Please note that all values here are machine-learned estimates of the indicated method's results, not actual calculations or measurements. Some random noise has been added.

For the Fe_i defect at an interface site in the TaNi₂/Ge(111) stack (remark: an idealized interface), estimated DFT (r2SCAN) gives the segregation energy (dopant energy at the best interface site minus that inside the semiconductor) as -2.95 eV.
For the best-site segregation energy of B on a host lattice site at the interface between a-La₀.₆Sc₀.₄O₁.₅ and SiGe(100) (remark: an idealized interface; a learned potential made the glass), estimated DFT (r2SCAN) yields -0.7 eV.
The predicted interface segregation energy for an extra B atom between lattice sites located at the SiGe(100)/Ti₂Pd boundary (remark: an idealized interface), using estimated DFT (r2SCAN), is -2.6 eV.
Entry for substitutional As on the Ge site located at the Ge(100)/Mo₃Ge boundary (remark: an idealized interface): estimated DFT (r2SCAN) interface segregation energy (referenced to the dopant inside the semiconductor, negative if the best interface site attracts it) = about -1.61 eV.
When one Na atom in an interstitial position at the interface that Si(100) forms with TaIr₃ (remark: an idealized interface) is treated with estimated DFT (r2SCAN), the solute segregation energy (energy with the dopant at its preferred interface site less that with it in the semiconductor) is -0.64 eV.
The estimated DFT (r2SCAN) segregation energy (minimum dopant energy over interface sites minus its energy within the semiconductor) for an interface between YB₂ and Si(100) containing an extra Zr atom between lattice sites (remark: an idealized interface) is -2.4 eV.
The entry for the W_i defect at the TiGe₂/SiGe(100) interface (remark: an idealized interface) records the estimated DFT (r2SCAN) segregation energy (minimum dopant energy over interface sites minus its energy within the semiconductor) as about -2.3 eV.
Applied to an extra Zr atom between lattice sites located at the Si(100)/a-Ba₀.₈La₀.₂O₁.₁ boundary (remark: an idealized interface; a learned potential made the glass), estimated DFT (r2SCAN) gives the minimum segregation energy (interface minus semiconductor interior, at the most favourable site) as about -1.0 eV.
The value we adopt for the estimated DFT (r2SCAN) dopant segregation energy (positive if the dopant prefers the semiconductor interior to every interface site) of Bi on the Ge sublattice located at the Ge(111)/LaPt₅ boundary (remark: an idealized interface) is -1.4 eV.
The predicted segregation energy for a single Sb atom replacing Si in the interfacial region of WC/Si(111) (remark: an idealized interface), using estimated DFT (r2SCAN), is -1.07 eV.
The estimated DFT (r2SCAN) number for the segregation energy (energy change on moving the dopant from inside the semiconductor to its most stable interface site) of one As atom in place of a host Si atom at the interface of Ni₃Si (Cu3Au type) on SiGe(100) (remark: an idealized interface) is -1.0 eV.
We report the estimated DFT (r2SCAN) bulk-to-interface segregation energy for the Ru (hcp)/SiGe(100) interface with the Nb interstitial (remark: an idealized interface) as -2.8 eV.
For reference, the estimated DFT (r2SCAN) dopant segregation energy (positive if the dopant prefers the semiconductor interior to every interface site) for the Sc₅Si₃/SiGe(100) heterointerface hosting the Cr_i defect (remark: an idealized interface) is -1.8 eV.
In the estimated DFT (r2SCAN) description of Ir₂Si (Co2Si type) on Si(110) with a substitutional Bi atom at the interface (remark: an idealized interface), the energy of segregation (dopant at the optimal interface site minus dopant in the semiconductor) is -1.2 eV.
Note on substitutional Se on the Si site located at the Si(111)/Yb₃Ge₅ boundary (remark: an idealized interface): minimum segregation energy (interface minus semiconductor interior, at the most favourable site) with estimated DFT (r2SCAN) is -1.57 eV.
